Surrogate-model predictions

Formula	Functional	Remark	Interface separation energy [J m-2]
F-43m InAs(110) on I-42d AgGaSe2(101)	ML-r²SCAN+rVV10	-	0.58
Ir$_3$Ge$_7$(100) [Im$\bar{3}$m] on top of TiC(100) [Fm$\bar{3}$m]	ML-r²SCAN+rVV10	-	2.01
Ta$_2$GaC(0001) [P6$_3$/mmc] on top of Na$_2$PtO$_2$(011) [Immm]	ML-r²SCAN+rVV10	this method failed a lab check: work of separation	0.85
P6/mmm BaAg5(0001) on P63/mmc AuSn(0001)	ML-r²SCAN+rVV10	-	2
PdGe(011) [Pnma] on top of BaMg$_2$Sb$_2$(10$\bar{1}$1) [P$\bar{3}$m1]	ML-r²SCAN+rVV10	this method failed a lab check: work of separation	1.04
Co$_2$FeAl(110) [Fm$\bar{3}$m] on top of NaCl(110) [Fm$\bar{3}$m]	ML-r²SCAN+rVV10	this method failed a lab check: work of separation	0.59
P63/mcm Ti5Si3(10-10) on R-3m NiCl2(0001)	ML-r²SCAN+rVV10	this method failed a lab check: work of separation	0.69
W$_2$C(010) [Pbcn] on top of Ti$_2$O(10$\bar{1}$0) [P$\bar{3}$m1]	ML-r²SCAN+rVV10	-	5.54
Fm-3m SnTe(110) on Pnma GdScO3(100)	ML-r²SCAN+rVV10	-	0.57
Al(100) [Fm$\bar{3}$m] on top of TiSi$_2$(010) [Cmcm]	ML-r²SCAN+rVV10	-	2.88
P4132 Nb3Al2C(100) on I41/amd WB(001)	ML-r²SCAN+rVV10	-	4.14
TaSe$_3$(001) [P2$_1$/m] on top of BeTe(110) [F$\bar{4}$3m]	ML-r²SCAN+rVV10	this method failed a lab check: work of separation	0.27